A fitted model's guesses for real and hypothetical materials (not calculations)

We ran ML-r2SCAN+rVV10 on Ac3Sb2Se (P-3m1) and found that its stiffness coefficient c44 is 52 GPa.

When Y3Sb5O12 (I-43m) is calculated with ML-r²SCAN, the stiffness coefficient c44 is 46 GPa.

When Sr4RhSiNi2 (P-6m2) is calculated with ML-r2SCAN+rVV10, the stiffness coefficient c44 is 2 GPa.

When SrMg2Sc2P2Pb2 (Cm) is calculated with ML-r²SCAN, the stiffness coefficient c44 is 34 GPa.

When Ce2Si3 (Cmcm) is calculated with ML-r²SCAN, the stiffness coefficient c44 is 57 GPa.

When TaCo3B2 (Imma) is calculated with ML-r²SCAN, the stiffness coefficient c44 is 197 GPa.

We ran ML-r²SCAN on Ti3VPd2 (P4/mmm) and found that its stiffness coefficient c44 is 56 GPa.

We ran ML-r²SCAN on Ta2Mn2NbAl3Au (P3m1) and found that its stiffness coefficient c44 is 84 GPa.

When La2Mg4PdH (Amm2) is calculated with ML-r²SCAN, the stiffness coefficient c44 is 23 GPa.

When Nb5In (P4/mmm) is calculated with ML-r²SCAN, the stiffness coefficient c44 is 51 GPa.

We ran ML-r²SCAN on MnCoNi4 (Pmmm) and found that its stiffness coefficient c44 is 119 GPa.

When Sm3IrGeS7 (P6_3) is calculated with ML-r²SCAN, the stiffness coefficient c44 is 41 GPa.

When Ba2Rh5B4 (Fmmm) is calculated with ML-r²SCAN, the stiffness coefficient c44 is 72 GPa.

We ran ML-r2SCAN+rVV10 on LiBi2Br6O8 (P3m1) and found that its stiffness coefficient c44 is 13 GPa.

When Ni3As (P63/mmc) is calculated with ML-r²SCAN, the stiffness coefficient c44 is 49 GPa.

When YTi2Pt9 (P4/mmm) is calculated with ML-r²SCAN, the stiffness coefficient c44 is 121 GPa.